RhLi$_{3}$S$_{3}$ (P2$_{1}$/m) by ML-HSE06 => estimated band gap 2.00 eV
amorphous Al91Zr9 oxynitride with 35% N by ML-r2SCAN with HSE06's shift (remark: a learned potential made the glass; this method failed a lab check) => estimated band gap energy by the Tauc method 4.22 eV
Zr$_{21}$Ca$_{4}$Sr$_{2}$O$_{48}$ (R$\bar{3}$) by ML-r2SCAN => κ$_{L}$ (avg., isotopically pure, 300 K, r2SCAN-BTE) 3.9 W/m·K
a-SiO$_{2}$/(Na,Sm)O$_{x}$/a-HfO$_{2}$ (Na:Sm = 50:50 in the interlayer) by ML-r2SCAN (remark: a learned potential made the glass; this method failed a lab check; the HfO2 is largely crystalline) => ΔVt -1.118 V
Sn$_{3}$Cd$_{3}$Li$_{6}$Te$_{4}$S$_{8}$ (R$\bar{3}$), vanadium at the Sn position by ML-r2SCAN with HSE06 band edges (remark: further charges may be stable) => (0/-1) charge transition level above the VBM 1.43 eV
calcium magnesium nitride (0001) on cubic tantalum nitride (100), coincidence cell 2 by ML-r2SCAN+rVV10 (remark: this method failed a lab check) => work per unit area to separate the interface into two free surfaces 1.57 J/m^2
NiMn$_{36}$Ta$_{8}$Zr$_{3}$ (R$\bar{3}$m) by ML-r2SCAN (remark: without LO-TO splitting) => top zone-centre optical mode 360 cm-1
lithium peroxide (11$\bar{2}$0) covered by magnesium sulfide (100) by ML-r2SCAN+rVV10 with HSE06 band edges => valence-band edge of MgS above that of LiO 1.24 eV
LiFeZn$_{4}$ (Pmmn) by ML-r2SCAN => estimated band gap 0.00 eV
bcc Ta, dilute limit of In doping by ML-r2SCAN => enthalpy of dissolution of the solute from its elemental form 0.12 eV
ZrO$_{2}$ (P2$_{1}$/c), W at the Zr position (W$_{Zr}$) by ML-HSE06 (remark: further charges may be stable) => (+1/0) charge transition level above the VBM 3.55 eV
copper aluminum diselenide (110) covered by praseodymium oxysulfide (0001) by ML-r2SCAN+rVV10 with HSE06 band edges (remark: 4f levels left out) => valence-band edge of Pr$_{2}$O$_{2}$S above that of CuAlSe$_{2}$ -1.39 eV
Ni$_{4}$ScSi(011) surface (Cccm) by ML-r2SCAN => surface energy per unit area 2.11 J/m^2
Ir$_{2}$Mo$_{3}$Tb (Fmm2) by ML-r2SCAN => room-temperature resistivity 68 μΩ-cm
Ba$_{12}$Ni$_{2}$Ge$_{2}$BiSb (C2/m) by ML-r2SCAN => free-carrier plasma frequency 1.09 eV
YGeTe glass (atomic ratio Y:Ge:Te = 33:14:53) by ML-r2SCAN+rVV10 (remark: a learned potential made the glass) => Young's modulus of elasticity 37.7 GPa
β-Al$_{1.25}$In$_{0.25}$Ga$_{0.5}$O$_{3}$/β-Al$_{x}$In$_{1-x}$GaO$_{3}$ (x = 0.75) heterojunction on β-Ga$_{2}$O$_{3}$(010) by an ML model of a dielectric-dependent hybrid + SOC (remark: this method failed a lab check) => conduction-band edge of β-Al$_{0.75}$In$_{0.25}$GaO$_{3}$ above that of β-Al$_{1.25}$In$_{0.25}$Ga$_{0.5}$O$_{3}$ -0.23 eV
monolayer zirconium trisulfide supported on ruthenium aluminide (110) by ML-r2SCAN+rVV10 => unrelaxed work of separation W$_{sep}$ 3.34 J/m^2
Ta$_{2}$PaSc$_{2}$Cs$_{4}$Te$_{6}$S$_{6}$ (P2$_{1}$/c), evaluated at temperature T = 300 K by ML-r2SCAN+rVV10 => lattice thermal conductivity without isotope scattering 0.63 W/m·K
TaLi$_{3}$O$_{4}$(001) surface (Pnma) by ML-BEEF-vdW, on RPBE's structures => O adsorption energy (BEEF-vdW) 2.95 eV
Ga$_{2}$Al$_{2}$SiTeSe$_{5}$(010) surface (C2/c), from the bulk band edges by ML-r2SCAN+rVV10 => IP 5.50 eV
calcium(111) deposited on lanthanum oxybromide (001) by ML-r2SCAN+rVV10 (remark: this method failed a lab check) => reversible work per unit area to separate the interface into two free surfaces 0.32 J/m^2
Ta6Co16Si7 (Fm-3m), (100) surface by ML-r2SCAN => surface energy per unit area 2.95 J/m^2
ZrScLaBaO$_{6}$ (Pmc2$_{1}$) by ML-r2SCAN => ε(0) 35.4